ML-r²SCAN+rVV10 gives the V(110)/N-terminated ε-Fe2N-structured Ta2N(11−21) interface (remark: this method failed a lab check) a work of separation (WoS) of 4.61 J/m2.